Estimates, from a fitted model

ML-estimated refractive index:
Pb0.25Sn0.75Cl2: 2.2
strontium lithium rhenium arsenide Sr2LiReAs4: 3.5
Gd0.27Fe0.73Br3: 2.2
CoTaS4: 3.4
cesium zinc iodide CsZnI3: 1.9
Pb0.591Cd0.277Sr0.1267Zn0.0053F2: 1.7
Ca1 Cl2 H2 O7: 1.6
Al3 Er1 S6: 2.4